Surrogate-model predictions

estimated r²SCAN+rVV10 run on AlF3 (01-12) on a SrCl2 (110) substrate finished: ideal work of separation = 0.7 J m⁻²